Surrogate-model predictions for possibly hypothetical materials (not simulated directly):

film of Ba(110) on KMgF₃(110) (cubic perovskite type) by ML-r2SCAN+rVV10 (remark: this method failed a lab check) → interface separation energy 0.59 J/m2
film of Tl(0001) on YF₃(111) (β-YF3 type) by ML-r2SCAN+rVV10 (remark: this method failed a lab check) → interface separation energy 0.35 J/m2
film of Ca(001) on Ta-terminated TaN(101̄2) (tungsten carbide structure) by ML-r2SCAN+rVV10 (remark: this method failed a lab check) → interface separation energy 2.22 J/m2
film of Li(110) on SrF₂(110) (fluorite type) by ML-r2SCAN+rVV10 (remark: this method failed a lab check) → interface separation energy 0.65 J/m2
Ca(111) on RuSi(110) (caesium chloride structure) by ML-r2SCAN+rVV10 (remark: this method failed a lab check) → interface separation energy 2.37 J/m2
film of Cd(0001) on Nb-terminated NbB₂(0001) (aluminium diboride type) by ML-r2SCAN+rVV10 (remark: this method failed a lab check) → interface separation energy 2.95 J/m2
film of Cu₃Au(111) on VSi₂(0001) (C40 type) by ML-r2SCAN+rVV10 (remark: this method failed a lab check) → interface separation energy 2.99 J/m2
film of Pb(111) on La₂O₃(0001) (A-type sesquioxide type) by ML-r2SCAN+rVV10 (remark: this method failed a lab check) → interface separation energy 0.46 J/m2
film of Re(0001) on Ca-terminated CaSnO₃(010) (orthorhombic perovskite type) by ML-r2SCAN+rVV10 (remark: this method failed a lab check) → interface separation energy 1.20 J/m2
Ir(111) on NaF(001) (rock salt structure) by ML-r2SCAN+rVV10 (remark: this method failed a lab check) → interface separation energy 0.44 J/m2
film of Os(0001) on WSi₂(001) (molybdenum disilicide type) by ML-r2SCAN+rVV10 (remark: this method failed a lab check) → interface separation energy 4.83 J/m2
film of Al(001) on WB(112) (α-MoB type) by ML-r2SCAN+rVV10 (remark: this method failed a lab check) → interface separation energy 2.92 J/m2
film of Au(111) on Sr₂TiO₄(001) (K2NiF4 type) by ML-r2SCAN+rVV10 (remark: this method failed a lab check) → interface separation energy 0.82 J/m2
Cr(110) on B-ended Ta2B(001) (CuAl2 structure) by ML-r2SCAN+rVV10 (remark: this method failed a lab check) → interface separation energy 4.84 J/m2
Cu3Au(111) on N-ended Ti3AlN(111) (antiperovskite structure) by ML-r2SCAN+rVV10 (remark: this method failed a lab check) → interface separation energy 2.83 J/m2
film of AgMg(110) on BaF₂(110) (fluorite type) by ML-r2SCAN+rVV10 (remark: this method failed a lab check) → interface separation energy 0.56 J/m2